Estimated by a model fitted to DFT

compound  symmetry  case  theory  remark  result
alpha-quartz SiO2  P3221  nearest-neighbor pair of interstitial K and a Lu_Si substitution  ML-HSE06  -  pair binding energy for a Fermi level at the valence band's top 0.08 eV
zinc-blende InP  F-43m  P vacancy paired with an extra, interstitial Ni atom  ML-estimated HSE06  shallow levels aren't counted  energy of the +3/+2 transition above the valence band top 0.11 eV
rutile SnO2  P42/mnm  single K atom replacing Sn and the La-on-Sn substitution side by side  estimated HSE06  shallow levels aren't counted  ε(0/-1) − E_V 1.13 eV
c-Si  -  S_Si-Mn_i complex  surrogate HSE06  shallow levels aren't counted  transition level above valence band (+2/+1) 0.12 eV
TaN  P-6m2  boron migration by the vacancy mechanism, WC-type, on N's site, paired with a vacancy of N  ML-estimated r2SCAN  -  diffusion barrier 4.66 eV
zinc-blende CdTe  F-43m  Ga atom occupying a Te site paired with O at a Te site  ML-HSE06  -  binding energy (positive if they attract) (between neutral defects) 0.3 eV
wurtzite AlN  -  nearest-neighbour pair of one Si atom in place of a host Al atom and Sn on the Al sublattice  surrogate HSE06  -  binding energy (positive if they attract) (Si_Al(+1) + Sn_Al(-1) → Si_Al–Sn_Al(0)) 0.81 eV
4H-SiC  -  P_Si substitutional defect and the Cl_i defect side by side  estimated HSE06  -  binding energy in the neutral charge state 2.15 eV
fluorite CaF2  -  interstitial F beside Ni in place of one Ca atom  ML-estimated HSE06  -  binding energy of the pair in charge state +1 1 eV
GaP  F-43m  vanadium migration by the interstitial mechanism, zinc-blende, charge +1  ML-predicted HSE06  -  migration barrier 1.06 eV
polar orthorhombic HfO2  Pca21  P on Hf's site next to a vacancy of Hf  surrogate HSE06  -  binding energy with the Fermi level at the conduction band's bottom -0.89 eV
bixbyite In2O3  -  Al_In substitution next to substitutional Mo on the In sublattice  ML-predicted HSE06  shallow levels aren't counted  +3/+2 level, VBM-referenced 1.69 eV